Properties predicted by machine learning for known or invented materials.

BaTe2 in I4/mcm, F on Te's site / ML-HSE06 (remark: further charges may be stable) / acceptor ionization energy (0/-1) 0.07 eV
LiRu2O6H3 in #110 / ML-r2SCAN+rVV10 / modulus of rigidity 50 GPa